Surrogate-model predictions

| formula | theory | remark | work of separation [J/m²] |
|---|---|---|---|
| fcc gold (111) on tetragonal copper dialuminide (110) | ML-predicted r2SCAN+rVV10 | - | 2.54 |
| hcp osmium (0001) on A-type neodymium oxide (0001) | ML-predicted r2SCAN+rVV10 | this method failed a lab check: work of separation | 1.61 |
| orthorhombic Ru₅Si₃ (010) on tetragonal silver tetrafluoroaurate (110) | ML-predicted r2SCAN+rVV10 | this method failed a lab check: work of separation | 2.59 |
| magnesium (0001) coating on yttrium hexaboride (111) | ML-predicted r2SCAN+rVV10 | this method has passed no lab check, and failed one on pairs that react | 1.19 |
| L10 platinum manganese (001) on cubic yttrium monoselenide (100) | ML-predicted r2SCAN+rVV10 | - | 2.46 |
| C15 MgCu₂ (111) on β-PbF₂ (111) | ML-predicted r2SCAN+rVV10 | this method failed a lab check: work of separation | 1.03 |
| zinc (0001) coating on strontium molybdate(IV) (110) | ML-predicted r2SCAN+rVV10 | this method has passed no lab check, and failed one on pairs that react | 0.87 |
| MAX-phase Ti₂AlN (0001) on hexagonal nickel arsenide (101̄1) | ML-predicted r2SCAN+rVV10 | - | 4.49 |